Estimates, from a fitted model

For each compound: ML-estimated bandgap [eV]; ML-estimated average atomic volume [Å³/atom]; ML-estimated bulk modulus B [gigapascals]; ML-estimated static dielectric constant
PrV2Bi0.2La0.8O8 = 3.1, 14.41, 106, 15
MgSn₂(AsO₅)₂ = 4.1, 12.40, 101, 9
Ag₃Cr₀.₃Sc₀.₇S₄ = 1.2, 20.7, 60, 12
K₂Hg₂S₃ (P2₁/c) = 2.5, 27.7, 22.2, 11
LiTiAs₀.₉₈P₀.₀₂O₅ = 3.5, 11.58, 88, 17
Nd2.8Tb0.2WO6Cl3 (P63/m) = 3.5, 15.31, 105, 18
Y₄Sn₃S₁₂ = 1.6, 21.6, 63, 18
Nd₅Cr₂O₁₂ = 1.5, 13.87, 135, 18
YFe₀.₃Cr₀.₇O₃ (Pnma) = 2.1, 11.13, 189, 20
lithium aluminum disulfide (LiAlS₂) = 4.8, 19.69, 50, 6.7
Rb2PdSe8 = 1.5, 29.2, 16.8, 11
KIn₀.₉₅Al₀.₀₅Sn₂S₆ = 2.3, 25.9, 25.0, 12
YFe2BiO6 = 1.8, 12.02, 148, 37
CdGa₂Hg₄O₈ = 2.4, 14.60, 88, 10
Zn₀.₀₁Cd₀.₉₉S = 2.4, 25.0, 61, 9
Ti3AgGeSe7 (P63) = 0.47, 21.6, 56, 30
InCu₀.₈Ag₀.₂GeSe₄ = 1.4, 25.0, 39.2, 11
Ce₀.₉₈Sm₀.₀₂S₂ = 1.7, 22.4, 81, 17
Sn₀.₇Ca₀.₃S = 1.3, 24.1, 45.1, 40
Pt₀.₄Ir₀.₆Se₂ = 0.8, 19.73, 63, 18
FeSi₄As₄ = 0.9, 17.96, 90, 21
CdSiAs1.75P0.25 = 1.6, 23.1, 75, 13
BaTbCuS₃ = 2.3, 23.2, 58, 13
ZrAs₀.₄P₁.₆S₇ = 2.2, 25.0, 17.5, 10